Neural-network predictions (not calculations)

glassy La-Si-Al-O (cation ratio La:Si:Al = 49:45:6)
functional: ML-r2SCAN meta-GGA
remark: a learned potential made the glass
per-atom formation energy: -3.38 eV/atom

amorphous Si83Y17 oxide
functional: ML-r2SCAN meta-GGA
remark: a learned potential made the glass
per-atom formation energy: -3.05 eV/atom

glassy gallium-selenium (29 at.% Ga and 71 at.% Se)
functional: ML-r2SCAN+D3
remark: a learned potential made the glass
per-atom formation energy: -0.37 eV/atom

glassy tellurium-selenium (78 at.% Te and 22 at.% Se)
functional: ML-r2SCAN+D3
remark: a learned potential made the glass
per-atom formation energy: 0.10 eV/atom

glassy Ta₂₀.₆Si₉.₄Sr₆.₁O₃₉N₂₄.₉
functional: ML-r2SCAN meta-GGA
remark: a learned potential made the glass
per-atom formation energy: -2.21 eV/atom

glassy gallium-germanium-antimony-tellurium (17 at.% Ga, 26 at.% Ge, 5 at.% Sb and 52 at.% Te)
functional: ML-r2SCAN+D3
remark: a learned potential made the glass
per-atom formation energy: -0.09 eV/atom

glassy Si-La-O (cation ratio Si:La = 57:43)
functional: ML-r2SCAN meta-GGA
remark: a learned potential made the glass
per-atom formation energy: -3.30 eV/atom

amorphous Si64Al36 oxynitride with 29% N
functional: ML-r2SCAN meta-GGA
remark: a learned potential made the glass
per-atom formation energy: -2.36 eV/atom

glassy Ta₁₅.₂Si₁₃.₈Y₇.₃O₃₈.₂N₂₅.₅
functional: ML-r2SCAN meta-GGA
remark: a learned potential made the glass
per-atom formation energy: -2.28 eV/atom

amorphous Ge38Sb20Te42
functional: ML-r2SCAN+D3
remark: a learned potential made the glass
per-atom formation energy: 0.06 eV/atom

glassy germanium-silicon-arsenic-selenium-sulfur (20 at.% Ge, 10 at.% Si, 16 at.% As, 35 at.% Se and 19 at.% S)
functional: ML-r2SCAN+D3
remark: a learned potential made the glass
per-atom formation energy: -0.22 eV/atom

glassy Ga₃Se₇
functional: ML-r2SCAN+D3
remark: a learned potential made the glass
per-atom formation energy: -0.39 eV/atom

glassy germanium-arsenic-antimony-tellurium (29 at.% Ge, 18 at.% As, 7 at.% Sb and 46 at.% Te)
functional: ML-r2SCAN+D3
remark: a learned potential made the glass
per-atom formation energy: 0.07 eV/atom

amorphous Si86La7Ta7 oxynitride with 39% N
functional: ML-r2SCAN meta-GGA
remark: a learned potential made the glass
per-atom formation energy: -2.15 eV/atom

amorphous Si53Al35Sr7Y5 oxide
functional: ML-r2SCAN meta-GGA
remark: a learned potential made the glass
per-atom formation energy: -3.07 eV/atom

amorphous As16Ga11Se73
functional: ML-r2SCAN+D3
remark: a learned potential made the glass
per-atom formation energy: -0.12 eV/atom

glassy gallium-silicon-selenium-sulfur (8 at.% Ga, 12 at.% Si, 75 at.% Se and 5 at.% S)
functional: ML-r2SCAN+D3
remark: a learned potential made the glass
per-atom formation energy: -0.22 eV/atom

glassy antimony-tellurium-selenium (21 at.% Sb, 61 at.% Te and 18 at.% Se)
functional: ML-r2SCAN+D3
remark: a learned potential made the glass
per-atom formation energy: 0.01 eV/atom

glassy germanium-antimony-selenium (19 at.% Ge, 36 at.% Sb and 45 at.% Se)
functional: ML-r2SCAN+D3
remark: a learned potential made the glass
per-atom formation energy: -0.09 eV/atom

glassy Si₂₅.₁La₁₃.₁Al₁.₆O₃₆.₁N₂₄.₁
functional: ML-r2SCAN meta-GGA
remark: a learned potential made the glass
per-atom formation energy: -2.43 eV/atom

glassy Y-doped GeO₂ (18 cation % Y)
functional: ML-r2SCAN meta-GGA
remark: a learned potential made the glass
per-atom formation energy: -2.34 eV/atom

glassy germanium-silicon-tellurium-sulfur (43 at.% Ge, 17 at.% Si, 9 at.% Te and 31 at.% S)
functional: ML-r2SCAN+D3
remark: a learned potential made the glass
per-atom formation energy: -0.12 eV/atom

amorphous Si28Ge14S58
functional: ML-r2SCAN+D3
remark: a learned potential made the glass
per-atom formation energy: -0.45 eV/atom

melt-quenched amorphous TiO2-doped SiO2 (3 mol% TiO2)
functional: ML-r2SCAN meta-GGA
remark: a learned potential made the glass
per-atom formation energy: -2.92 eV/atom

melt-quenched amorphous Si0.62Y0.24Ta0.14O1.62N0.22
functional: ML-r2SCAN meta-GGA
remark: a learned potential made the glass
per-atom formation energy: -2.87 eV/atom

glassy germanium-arsenic-selenium-sulfur (35 at.% Ge, 10 at.% As, 19 at.% Se and 36 at.% S)
functional: ML-r2SCAN+D3
remark: a learned potential made the glass
per-atom formation energy: -0.17 eV/atom

glassy Si₁₉.₅Ta₁₅.₃O₄₁.₁N₂₄.₁
functional: ML-r2SCAN meta-GGA
remark: a learned potential made the glass
per-atom formation energy: -2.12 eV/atom

amorphous P95La5 oxide
functional: ML-r2SCAN meta-GGA
remark: a learned potential made the glass
per-atom formation energy: -2.46 eV/atom

glassy Ta-Al-La-O (cation ratio Ta:Al:La = 53:25:22)
functional: ML-r2SCAN meta-GGA
remark: a learned potential made the glass
per-atom formation energy: -3.18 eV/atom

glassy silicon-antimony-tellurium-sulfur (18 at.% Si, 13 at.% Sb, 50 at.% Te and 19 at.% S)
functional: ML-r2SCAN+D3
remark: a learned potential made the glass
per-atom formation energy: -0.15 eV/atom

glassy Si₁₉.₅Y₁₆.₃La₄O₄₂.₂N₁₈.₁
functional: ML-r2SCAN meta-GGA
remark: a learned potential made the glass
per-atom formation energy: -2.79 eV/atom

glassy Si-Sr-La-Mg-O (cation ratio Si:Sr:La:Mg = 48:28:13:11)
functional: ML-r2SCAN meta-GGA
remark: a learned potential made the glass
per-atom formation energy: -3.19 eV/atom